Estimated by a model fitted to DFT

{"compound": "I41/amd YSi2(001) on Pm-3m Sc3InN(100)", "method": "ML-estimated r²SCAN+rVV10", "work of separation W_sep [J m-2]": 2.45}
{"compound": "Ni2Si(101)/AuSn(10-10)", "method": "ML-estimated r²SCAN+rVV10", "work of separation W_sep [J m-2]": 2.07}
{"compound": "Ni2B(110)/ZrB2(0001)", "method": "ML-estimated r²SCAN+rVV10", "work of separation W_sep [J m-2]": 5.27}
{"compound": "YAg(100)/triclinic HfZrO4(001) [baddeleyite (001)]", "method": "ML-estimated r²SCAN+rVV10", "remark": "this method failed a lab check: work of separation", "work of separation W_sep [J m-2]": 3.2}
{"compound": "LiBr(110)/Ca2Ta2O7(110)", "method": "ML-estimated r²SCAN+rVV10", "work of separation W_sep [J m-2]": 0.61}
{"compound": "WB(112)/Ga(010) interface", "method": "ML-estimated r²SCAN+rVV10", "remark": "this method has passed no lab check, and failed one on pairs that react", "work of separation W_sep [J m-2]": 2.5}
{"compound": "Ta4AlC3(0001)/MoSi2(110)", "method": "ML-estimated r²SCAN+rVV10", "work of separation W_sep [J m-2]": 4.92}
{"compound": "Sr(001) on Co-ended CoSi(111) (FeSi structure)", "method": "ML-estimated r²SCAN+rVV10", "remark": "this method has passed no lab check, and failed one on pairs that react", "work of separation W_sep [J m-2]": 1.95}